* Th2NiC2 (I4/mmm): ML-DFT-r2SCAN (remark: without LO-TO splitting) ω_max(Γ) 590 1/cm
* CuVO3 (C2/m): ML-DFT-r2SCAN (remark: without LO-TO splitting) ω_max(Γ) 880 1/cm
* CuIrSiS4 (Imma): ML-DFT-r2SCAN (remark: without LO-TO splitting) ω_max(Γ) 475 1/cm
* Mg2SrTe3 (Cc): ML-DFT-r2SCAN (remark: without LO-TO splitting) ω_max(Γ) 270 1/cm
* BaY2CoO5 (Pnma): ML-r²SCAN+U (remark: without LO-TO splitting) ω_max(Γ) 626 1/cm
* SrInAlSe4 (P4/nbm): ML-r²SCAN+rVV10 (remark: without LO-TO splitting) ω_max(Γ) 392 1/cm
* BTiSbO6 (P1): ML-DFT-HSE06 (remark: without LO-TO splitting) ω_max(Γ) 1187 1/cm
* SnHg2Pd6Se12 (P-1): ML-DFT-r2SCAN (remark: without LO-TO splitting) ω_max(Γ) 251 1/cm